# ML estimates for real and hypothetical materials

Formula; Symmetry; Method; Mean electron effective mass [m_e]
Ga₅Ag₂BiTe₂O₈; R3̄m; ML-r2SCAN+rVV10; 0.34
La₂ZrO₅; P2₁/c; ML-HSE06 with spin-orbit coupling where it matters, over all directions; 1.47
Si4Se2S3O3; Cm; ML-r2SCAN+rVV10; 0.77
Ba₄CaRu₃O₁₂; P6₃mc; ML-DFT (r2SCAN); 9.1
C₁₄H₈Cl₂S₂O₂; P2₁/c; ML-r2SCAN+rVV10; 4.5
Na₂GeS₃; P2₁/c; ML-DFT (r2SCAN); 0.61
PbMg11Te12; P3m1; ML-DFT (r2SCAN); 0.42
ordered Hg₀.₂₅Zn₀.₇₅CO₃; R32; ML-DFT (r2SCAN); 0.83
MnSc₂O₅; P3̄; ML-r2SCAN+U; 5.8
Ca2MgBiSb; P4/nbm; ML-r2SCAN+rVV10; 0.32
Cs9In5Si7O26; Amm2; ML-r2SCAN, without spin-orbit coupling, over all directions; 0.49
BaCa₂As₂; P4₂mc; ML-r2SCAN+rVV10; 0.68
KC₃O₃N₇; Pca2₁; ML-DFT (r2SCAN); 12.5
Mg₄BeSi₁₀O₂₅; Ccc2; ML-r2SCAN+U; 0.55
Ba2Ge3O8; C2/m; ML-DFT (r2SCAN); 0.39
NaY(SO4)2; C2/m; ML-DFT (r2SCAN); 1.95
Ti₂SiPt₃Se₁₂; P2/m; ML-r2SCAN+rVV10; 0.71
Ga3AsTeSe2; P-1; ML-DFT (r2SCAN); 0.147
ordered FrCsHf₀.₅Ti₀.₅Te₃O₁₂; R3̄m; ML-HSE06 with spin-orbit coupling where it matters, over all directions; 0.48
Cu₂InVS₄; Ama2; ML-DFT (r2SCAN); 4.0
Pa2OBr8; Immm; ML-r2SCAN+rVV10; 23.7
CsAg(NO₃)₂; C2/m; ML-DFT (r2SCAN); 3.6
ordered Sr₀.₅Ca₀.₅Se; P6₃/mmc; ML-r2SCAN+rVV10; 0.45
RaReN₃; C2/c; ML-DFT (r2SCAN); 2.64
Mg₂Ge₃O₈; C2/m; ML-HSE06 with spin-orbit coupling where it matters, over all directions; 0.36
Ca₁₂Zr₃SiO₂₀; P2₁/m; ML-DFT (r2SCAN); 0.94
Ba₄Hg₃Te₃Se; P3̄c1; ML-r2SCAN+rVV10; 0.41
Cs2ZrAlCuTe4; C222; ML-r2SCAN+rVV10; 0.71
KUCl₆; C2/m; ML-r2SCAN+rVV10; 8.5
Ba₃La₃In₄AgSe₁₅; Pbca; ML-r2SCAN+rVV10; 1.02
Cs₄InI₅; I4; ML-r2SCAN+rVV10; 0.71
ordered AgInTe₀.₅S₁.₅; C2; ML-DFT (r2SCAN); 0.121